# Output of a DFT surrogate for materials that may not exist

* La2NbSn (R-3m): ML-DFT (r2SCAN) predicted bandgap 0.00 eV
* BaLaPd2Ge2 (P-3m1): ML-DFT (r2SCAN) predicted bandgap 0.00 eV